ML estimates for possibly hypothetical materials.

When Nb4RhS8 (space group P63/mmc) is calculated with ML-r2SCAN meta-GGA, the width of the hyperbolic region is 0.000 eV.